Surrogate-model predictions for materials that may not exist (not calculations)

With ML-r²SCAN, we obtain for BaK₂Pd₂Ge₂ in R3̄m, #166 a lowest plasma frequency of 1.2 eV.
Calculations on CsScO₂ in C2/c, #15 with ML-r²SCAN yield a distance to the next conduction band of 0.6 eV.
Calculations on CdLa₂WO₇ in P2₁/c, #14 with ML-r²SCAN yield a mean longitudinal polar phonon of 61 meV.
Calculations on SrGa6B6H12 in Cm with ML-r²SCAN yield an estimated least direct gap of 3.1 eV.
Calculations on CaZrNb₄N₄ in P4/mmm, #123 with ML-r²SCAN yield a mean sound speed of 4.4 km/s.
With ML-r²SCAN, we obtain for La₂Y₃Sc₂₀Te₁₀Se₁₅ in Immm, #71 a wavelength (dip in reflectance) of 525 nm.
With ML-r²SCAN, we obtain for YPd₄CuMg₂ in R3̄m, #166 a mean interband ε2 from 800 to 2500 nm of 30.
Calculations on Zr₁₁ScAl₂In₃ in Pnnm, #58 with ML-r²SCAN yield a highest plasma frequency of 3.2 eV.
Calculations on DyPd₂Ge₂ in I4/mmm, #139 with ML-r²SCAN yield a plasmonic quality −ε1/ε2 at 633 nm of 0.4.
Calculations on Ba₂Mg₂Ca₃ in C2/m, #12 with ML-r²SCAN yield an absorption of a small sphere in water (400 to 700 nm) of 51 μm²/μm³.
Calculations on Pb₁₃H₁₁NO₅ in P1̄, #2 with ML-r²SCAN with spin–orbit coupling yield a conduction spin splitting coefficient α of 0.000 eV Å.
With ML-r²SCAN, we obtain for Ag₂GeS₃ in P42₁2, #90 a reflectance below the gap of 0.21.